At the ML-r2SCAN+rVV10 with HSE06 band edges level, P-4m2 Si3Ge(112) [diamond structure (110)] on Fm-3m PbTe(110) shows a conduction band offset (Si3Ge relative to PbTe) of 0.69 eV. At the ML-r2SCAN+rVV10 shifted to the HSE06 gap level, Rb2Tl2Se3 in C2/m, #12 shows a threshold energy for direct absorption of 10 per micrometer of 1.46 eV.